Neural-network predictions for possibly hypothetical materials

We ran ML-HSE06 on monoclinic LuO4Pa in P21/c, No. 14 and found that its predicted band-gap energy is 4.75 eV.